| Formula | Space group | System | Theory | Remark | Result |
|---|---|---|---|---|---|
| P-6m2 ZrTe(10-10)/P-43m Cu3VS4(110) Schottky contact | - | - | ML-r2SCAN+rVV10 with HSE06 band edges | this method failed a lab check | n-SBH 1.37 eV |
| 1L MoSe2 on an Y(0001) electrode | - | - | ML-r2SCAN+rVV10 with HSE06 band edges | this method failed a lab check | n-SBH 0.71 eV |
| amorphous 30.5Al2O3·58.2SnO2·11.3In2O3 | - | - | ML-r2SCAN with HSE06's shift | a learned potential made the glass; this method failed a lab check | predicted optical band gap (Tauc) 2.99 eV |
| Li14Ti9Be7Si6 | #5 | (001) face | ML-r2SCAN | - | work function 2.82 eV |
| Ga0.875Al0.125As/Ge interface grown on GaAs(001) | - | - | ML-HSE06 + spin-orbit coupling | this method failed a lab check | valence band step from Ge to Al0.125Ga0.875As -0.65 eV |
| SrScS2F | #123 | - | ML-r2SCAN | - | high-frequency relative permittivity 5.25 |
| C6H3Br3N2 | Pca21 | - | ML-r2SCAN+rVV10 | - | predicted band gap Eg 3.38 eV |
| Ba3ZnPtO6 | #167 | F atom occupying an O lattice site (F_O) | ML-r2SCAN with HSE06 band edges | further charges may be stable | E(1+/0) - E_VBM 2.11 eV |
| AgCuInGaO4 | #82 | neutral vacant Ag site (Va_Ag), Ag-rich | ML-r2SCAN+rVV10 | - | ΔEf 0.20 eV |
| Pt in contact with diamond(001) | - | - | ML-r2SCAN with HSE06 band edges | this method failed a lab check | n-SBH 4.43 eV |
| Cs4BaTeSe2 | #46 | F atom occupying a Te lattice site (F_Te) | ML-r2SCAN+rVV10 with HSE06 band edges | further charges may be stable | E(0/1-) - E_VBM 2.75 eV |
| Fd-3m Y2Ti2O7(100) with a Fd-3m Ca2Nb2O7(110) overlayer | - | - | ML-r2SCAN+rVV10 | this method failed a lab check | work of separation per unit area 1.80 J m-2 |
| Fm-3m Cu(100)/P2_13 FeSi(100) Schottky contact | - | - | ML-r2SCAN+rVV10 with HSE06 band edges | this method failed a lab check | n-SBH 0.82 eV |
| Mg2Y in contact with Si(110) | - | - | ML-r2SCAN with HSE06 band edges | this method failed a lab check | n-SBH 0.35 eV |
| SrTi0.25Sn0.75O3/BiInO3 interface grown on NaTa0.25Nb0.75O3(001) | - | - | an ML model of a dielectric-dependent hybrid + spin-orbit coupling | this method failed a lab check | valence band step from BiInO3 to SrSn0.75Ti0.25O3 -1.38 eV |
| Ga10Sn8Ge4Bi3 | #1 | - | ML-r2SCAN | - | formation energy 0.02 eV atom⁻¹ |
| Fm-3m SrF2(111) with a Pnnm FeSe2(101) overlayer | - | - | ML-r2SCAN+rVV10 with HSE06 band edges | - | valence band step from SrF2 to FeSe2 4.59 eV |
| Ba2CrTaO6 | #87 | - | ML-r2SCAN+U and HSE06 | - | static dielectric constant ε0 23.3 |
| amorphous 40Ta2O5·38Nb2O5·22La2O3 | - | - | ML-r2SCAN+rVV10 | a learned potential made the glass | Young's modulus E 77 GPa |
| Sr3Sn9O2 | #25 | - | ML-r2SCAN | - | formation energy -0.87 eV atom⁻¹ |
| amorphous Y57Si43 (ρ = 1.997 g/cm³) | - | - | ML-r2SCAN+rVV10 | a learned potential made the glass | Young's modulus E 76 GPa |
| C14H18N2O3S | #2 | - | ML-r2SCAN+rVV10 | - | mh 10.8 m_0 |
| V13S16 | #2 | S self-interstitial (S_i), in the growth that favours it most | ML-r2SCAN with HSE06 band edges | further charges may be stable | defect formation energy at mid-gap 2.42 eV |
| monolayer BiOCl on graphite | - | - | ML-r2SCAN+rVV10 | - | energy per unit area to separate the interface into unrelaxed slabs 0.25 J m-2 |
| Ba4Hf3O10 | #139 | Fe atom occupying an O lattice site (Fe_O) | ML-HSE06 | further charges may be stable | E(0/1-) - E_VBM 3.77 eV |
| VPt5Ge | #123 | (111) face | ML-PBEsol | - | work function 5.16 eV |
| Si0.875Ge0.03125Sn0.09375/Si0.875Sn0.125 on GaAs(001) | - | - | ML-HSE06 + spin-orbit coupling | this method failed a lab check | conduction band step from Si0.875Ge0.03125Sn0.09375 to Si0.875Sn0.125 0.05 eV |
| amorphous Ge26Te8S66 | - | - | ML-r2SCAN+D3 | a learned potential made the glass | formation energy per atom (ΔEf) -0.18 eV atom⁻¹ |
| SrTi3O7 | #62 | - | ML-r2SCAN | - | conduction-band effective mass 2.48 m_0 |
| Ti2AlB2 | #127 | (210) face | ML-r2SCAN | - | ΔE_ads(OH) at the r²SCAN level -2.10 eV |
| LiZnBe5BO8 | #111 | (101) face | ML-r2SCAN | - | surface energy per unit area 1.43 J m-2 |
| YPt2In2 | I4/mmm | - | ML-r2SCAN | - | bulk elastic modulus 114 GPa |